{"compound": "InTiSn2", "space_group": "P4/mmm, no. 123", "method": "ML-r2SCAN", "density of states at the Fermi level [per eV per atom]": 0.579}
{"compound": "Ca3GaAl", "space_group": "Cmcm, no. 63", "method": "ML-r2SCAN", "density of states at the Fermi level [per eV per atom]": 0.503}
{"compound": "V3MoPd", "space_group": "Cmcm, no. 63", "method": "ML-r2SCAN", "density of states at the Fermi level [per eV per atom]": 0.86}
{"compound": "Co3Ni6As8P16Au3", "space_group": "Pn-3", "method": "ML-r2SCAN", "density of states at the Fermi level [per eV per atom]": 0.286}
{"compound": "Zr6CoPt2", "space_group": "Amm2, no. 38", "method": "ML-r2SCAN", "density of states at the Fermi level [per eV per atom]": 0.95}
{"compound": "As4NiSeS2", "space_group": "P2/m, no. 10", "method": "ML-r2SCAN", "density of states at the Fermi level [per eV per atom]": 0.236}
{"compound": "Sc3Co2Ge4", "space_group": "C2/m", "method": "ML-r2SCAN", "density of states at the Fermi level [per eV per atom]": 0.464}
{"compound": "Y3IrGe2", "space_group": "Cmcm, no. 63", "method": "ML-r2SCAN", "density of states at the Fermi level [per eV per atom]": 0.513}
{"compound": "RhHfTe", "space_group": "P4/nmm, no. 129", "method": "ML-r2SCAN", "density of states at the Fermi level [per eV per atom]": 0.536}
{"compound": "Cu5IrP", "space_group": "Cmmm, no. 65", "method": "ML-r2SCAN", "density of states at the Fermi level [per eV per atom]": 0.348}
{"compound": "ZrNbGe", "space_group": "Pc, no. 7", "method": "ML-r2SCAN", "density of states at the Fermi level [per eV per atom]": 0.477}
{"compound": "Ga2RhAl4Ge2", "space_group": "I4/mmm, no. 139", "method": "ML-r2SCAN", "density of states at the Fermi level [per eV per atom]": 0.178}
{"compound": "Mo4Co3", "space_group": "P6/mmm, no. 191", "method": "ML-r2SCAN", "density of states at the Fermi level [per eV per atom]": 0.90}
{"compound": "Ti4CuMg", "space_group": "P4/mmm, no. 123", "method": "ML-r2SCAN", "density of states at the Fermi level [per eV per atom]": 0.631}
{"compound": "Hf2RuPdGa4", "space_group": "Amm2, no. 38", "method": "ML-r2SCAN", "density of states at the Fermi level [per eV per atom]": 0.446}
{"compound": "Ba6RhZn2", "space_group": "P2_1/c, no. 14", "method": "ML-r2SCAN", "density of states at the Fermi level [per eV per atom]": 0.77}
{"compound": "PtZnBi", "space_group": "F-43m, no. 216", "method": "ML-r2SCAN", "density of states at the Fermi level [per eV per atom]": 0.321}
{"compound": "Al17InFe5Ir6", "space_group": "P2_1, no. 4", "method": "ML-r2SCAN", "density of states at the Fermi level [per eV per atom]": 0.251}
{"compound": "Tm2CuGe2", "space_group": "P4/mbm, no. 127", "method": "ML-r2SCAN", "density of states at the Fermi level [per eV per atom]": 0.402}
{"compound": "FeGe4", "space_group": "I4/mmm, no. 139", "method": "ML-r2SCAN", "density of states at the Fermi level [per eV per atom]": 0.352}
{"compound": "Hf6ZnAl", "space_group": "P4/mmm, no. 123", "method": "ML-r2SCAN", "density of states at the Fermi level [per eV per atom]": 0.81}
{"compound": "Cd4GeVO", "space_group": "Cmcm, no. 63", "method": "ML-r²SCAN+rVV10", "density of states at the Fermi level [per eV per atom]": 0.224}
{"compound": "La4Sb3RuRh", "space_group": "I4mm, no. 107", "method": "ML-r2SCAN", "density of states at the Fermi level [per eV per atom]": 0.455}
{"compound": "Y3RuSi2", "space_group": "Pnma, no. 62", "method": "ML-r2SCAN", "density of states at the Fermi level [per eV per atom]": 0.576}
{"compound": "Cu3WFe8", "space_group": "P3m1, no. 156", "method": "ML-r2SCAN", "density of states at the Fermi level [per eV per atom]": 0.617}
{"compound": "Ag3Pt4", "space_group": "Cmcm, no. 63", "method": "ML-r2SCAN", "density of states at the Fermi level [per eV per atom]": 0.640}
{"compound": "MgCu2Rh3", "space_group": "Aem2, no. 39", "method": "ML-r2SCAN", "density of states at the Fermi level [per eV per atom]": 0.83}
{"compound": "Nb2CSe", "space_group": "P6_3/mmc, no. 194", "method": "ML-r2SCAN", "density of states at the Fermi level [per eV per atom]": 0.423}
{"compound": "SrPd4Al2Zr", "space_group": "R-3m, no. 166", "method": "ML-r2SCAN", "density of states at the Fermi level [per eV per atom]": 0.561}
{"compound": "CuAu7Zn5", "space_group": "Imm2, no. 44", "method": "ML-r2SCAN", "density of states at the Fermi level [per eV per atom]": 0.254}
{"compound": "BaRhGa4", "space_group": "Pmma, no. 51", "method": "ML-r2SCAN", "density of states at the Fermi level [per eV per atom]": 0.346}
{"compound": "Ca5ScZn6", "space_group": "Cmmm, no. 65", "method": "ML-r2SCAN", "density of states at the Fermi level [per eV per atom]": 0.600}